Estimates for ideal, clean interfaces

P4/mmm CoPt(101) on P2/c ScNbO4(010)
functional: ML-estimated r2SCAN+rVV10
remark: this method failed a lab check: work of separation
work of separation: 1 J m-2